Estimates from a network trained on simulations for possibly hypothetical materials (not calculations):

When a trigonal CaI2(0001)/orthorhombic Si2N2O(110) stack is calculated with ML-r²SCAN+rVV10 (remark: this method failed a lab check), the W_sep is 0.27 J/m^2.
When a cubic TmMg(100)/tetragonal MoSi2(001) stack is calculated with ML-r²SCAN+rVV10 (remark: this method failed a lab check), the W_sep is 3.76 J/m^2.
We ran ML-r²SCAN+rVV10 on a rhombohedral Y6WO12(11-20)/cubic TiC(100) stack (remark: this method failed a lab check) and found that its W_sep is 0.97 J/m^2.
We ran ML-r²SCAN+rVV10 on a cubic RuS2(100)/fcc Au(100) stack, coincidence cell 4 (remark: this method failed a lab check) and found that its W_sep is 1.67 J/m^2.
We ran ML-r²SCAN+rVV10 on a monoclinic Bi2Se3O10(100)/cubic YZn(111) stack (remark: this method failed a lab check) and found that its W_sep is 4.15 J/m^2.
We ran ML-r²SCAN+rVV10 on a cubic CaSe(100)/orthorhombic BaMgF4(010) stack (remark: this method failed a lab check) and found that its W_sep is 0.55 J/m^2.
We ran ML-r²SCAN+rVV10 on a cubic SnTe(111)/cubic AlP(111)A stack, coincidence cell 2 (remark: this method failed a lab check) and found that its W_sep is 0.87 J/m^2.
We ran ML-r²SCAN+rVV10 on a monoclinic CaGa4O7(100)/cubic MgAl2O4(100) stack (remark: this method failed a lab check) and found that its W_sep is 3.01 J/m^2.
We ran ML-r²SCAN+rVV10 on a pyrite-type RuTe2(100)/fcc Ac(100) stack (remark: this method failed a lab check) and found that its W_sep is 2.26 J/m^2.
We ran ML-r²SCAN+rVV10 on a NaCl-type HoAs(100)/monoclinic HfSe3(001) stack (remark: this method failed a lab check) and found that its W_sep is 0.55 J/m^2.
When a cubic YIr2(110)/TiSi2(111) (Fddd) stack is calculated with ML-r²SCAN+rVV10 (remark: this method failed a lab check), the W_sep is 4.23 J/m^2.
We ran ML-r²SCAN+rVV10 on a trigonal Ge2Sb2Te5(0001)/cubic LaSb(100) stack (remark: this method failed a lab check) and found that its W_sep is 0.50 J/m^2.
When a tetragonal TiGa3(001)/orthorhombic Si2N2O(100) stack is calculated with ML-r²SCAN+rVV10 (remark: this method failed a lab check), the W_sep is 2.67 J/m^2.
When a trigonal Co2AlSi2(01-11)/RbO2(001) (I4/mmm) stack is calculated with ML-r²SCAN+rVV10 (remark: this method failed a lab check), the W_sep is 1.31 J/m^2.
When I4/mmm PbF4(001) on Pmn21 Cu3AsS4(010) is calculated with ML-r²SCAN+rVV10 (remark: this method failed a lab check), the W_sep is 0.82 J/m^2.
We ran ML-r²SCAN+rVV10 on a fcc Pb(110)/hexagonal Ti2GaC(0001) stack (remark: this method failed a lab check) and found that its W_sep is 2.79 J/m^2.
When Fm-3m SrCl2(111) on C2/c Nb2O5(100) is calculated with ML-r²SCAN+rVV10 (remark: this method failed a lab check), the W_sep is 0.45 J/m^2.
When Pm-3m YPt3(100) on Fm-3m CaO(100) is calculated with ML-r²SCAN+rVV10 (remark: this method failed a lab check), the W_sep is 1.34 J/m^2.
When Pnma LaLuO3(100) on P4/ncc Sr3SiO5(101) is calculated with ML-r²SCAN+rVV10 (remark: this method failed a lab check), the W_sep is 1.87 J/m^2.
When a chalcopyrite AgAlTe2(101)/cubic Mo3Ge(111) stack is calculated with ML-r²SCAN+rVV10 (remark: this method failed a lab check), the W_sep is 2.43 J/m^2.
When a rhombohedral RbPrSe2(0001)/rhombohedral Ga2O3(0001) stack is calculated with ML-r²SCAN+rVV10 (remark: this method failed a lab check), the W_sep is 0.51 J/m^2.
When Pm-3m FeCo(110) on P-3m1 Sb2Te(0001) is calculated with ML-r²SCAN+rVV10 (remark: this method failed a lab check), the W_sep is 1.67 J/m^2.
We ran ML-r²SCAN+rVV10 on a tetragonal ZnSiAs2(110)/tetragonal AlGaAs2(112) [zincblende (110)] stack (remark: this method failed a lab check) and found that its W_sep is 1.85 J/m^2.
We ran ML-r²SCAN+rVV10 on an orthorhombic Si2N2O(010)/rhombohedral InSe(0001) stack (remark: this method failed a lab check) and found that its W_sep is 0.34 J/m^2.
We ran ML-r²SCAN+rVV10 on a cubic CaSe(100)/cubic CdF2(111) stack (remark: this method failed a lab check) and found that its W_sep is 0.79 J/m^2.
When a monoclinic XeF4(10-2)/orthorhombic PtGe2(110) stack is calculated with ML-r²SCAN+rVV10 (remark: this method failed a lab check), the W_sep is 2.42 J/m^2.
We ran ML-r²SCAN+rVV10 on a tetragonal Pd4S(100)/tetragonal LaOF(101) stack, coincidence cell 2 (remark: this method failed a lab check) and found that its W_sep is 1.18 J/m^2.
We ran ML-r²SCAN+rVV10 on a half-Heusler TmNiSb(110)/TiSi2-type RuAl2(111) stack (remark: this method failed a lab check) and found that its W_sep is 2.51 J/m^2.
When a hexagonal BN(0001)/trigonal CuScS2(11-20) stack is calculated with ML-r²SCAN+rVV10 (remark: this method failed a lab check), the W_sep is 0.34 J/m^2.
When a cubic Ar(110)/cubic CaO(100) stack is calculated with ML-r²SCAN+rVV10 (remark: this method failed a lab check), the W_sep is 0.13 J/m^2.
When Fm-3m Co(100) on Cc Ga2Se3(010) is calculated with ML-r²SCAN+rVV10 (remark: this method failed a lab check), the W_sep is 1.69 J/m^2.
When a hexagonal BeO(10-10)/cubic GaAs(110) stack is calculated with ML-r²SCAN+rVV10 (remark: this method failed a lab check), the W_sep is 0.40 J/m^2.